Estimates, from a fitted model

# ML-estimated band gap [eV]; ML-estimated Debye θ [K]; ML-estimated shear modulus [GPa]
GePdSe3 = 1.6 180 13
TlBiAs2S6 = 1.6 180 14
Rb2AgBiCl6 = 2.7 160 9
Co2Tb0.2Ho0.8O4 = 1.7 440 69
TaI4.95Br0.05 = 1.4 100 7.1
Bi2Zr2S7 = 1.3 220 22
RbAg5(PSe4)2 = 1.8 160 11
Hg3Er2(AsS4)4 = 2.2 200 15
WSe1.94S0.06 = 1.6 230 37
Cs2CaTa2O7 = 4.1 330 51
Mg3Sb0.96Bi1.04 = 0.15 200 15
CsLuBr4 = 5.5 120 7.1
Mo0.15W0.85S2 = 2.1 270 43
GaAs0.9Bi0.1 = 0.8 310 42
VLa0.16Ho0.84O4 = 3.6 410 49
SmFe(VO4)2 = 1.9 420 43
Cs2BaSn3O8 = 3.3 320 39
Li2OsCl6 [#225] = 1.9 200 10
Al2MoPb6O12 = 3.0 230 24
Ag7.92Cu0.08SiSe6 = 1.1 150 12
KCa2Nb6N3O13 = 2.5 460 68
Rb5GaSe4 = 2.7 140 7.0
BaNaInSe3 = 2.6 190 16
Co0.09Cd0.91Sb2O4 = 2.7 230 18
Ni3SeO6 = 3.0 510 67
Cu0.4Al1.6Te1.9 [#122] = 2.0 220 19
SrMgGeSe4 = 2.4 230 19
Sr2Mn2Cd6Te3O9 = 1.3 240 27
Rb2TeS3 = 2.3 150 7.7
CdOsTe = 0.39 200 35
YPSe3O = 2.4 220 17
La5As2I3O11 = 4.0 270 32